## InIrF₆ (space group R-3)
ML-r2SCAN+U results
remark: without LO-TO splitting
highest-frequency Γ mode without LO–TO splitting: 610 cm⁻¹

## ZrGe₂O₆ (space group P-31m)
ML-HSE results
electronic part of the relative permittivity (εel): 4.1

## PdCo₂CuTe₆ (space group P-31m), (2-1-12)-oriented surface
ML-r²SCAN results
H adsorption energy (r2SCAN): 0.1 eV

## Ga₂CdO₄ (space group Imma)
ML-HSE results
electronic part of the relative permittivity (εel): 3.9

## Ti₂RuO₆ (space group P4₂/mnm), v_{O}⁰ center, O-rich regime
ML-r²SCAN results
defect formation energy: 3.9 eV

## Pt₆Ni₅Fe (space group Immm), (0 1 1)-oriented surface
ML-r²SCAN results
surface formation energy: 2.2 J/m²

## W (110) on V₂O₅ (001)
ML-r2SCAN+rVV10 with HSE06 band edges results
n-type barrier height: 0.4 eV

## Mg₃Sb₂Te₆ (space group C2/m), (0 1 0)-oriented surface, from the bulk band edges
ML-r2SCAN+rVV10 results
ionisation energy: 4.8 eV

## AlScBaS₄ (space group P1)
ML-r2SCAN+rVV10 results
CBM effective mass: 1.5 m0

## Rh₂Cu₃Zn₅La₈ (space group Amm2)
ML-r²SCAN results
predicted energy band gap: 0.0 eV

## Ni2CoSc (space group P4/mmm)
ML-r²SCAN results
intraband plasma frequency: 3.9 eV

## C₁₀H₆Cl₄GaNSe₂ (space group P-1)
ML-r2SCAN+rVV10 results
CBM effective mass: 5 m0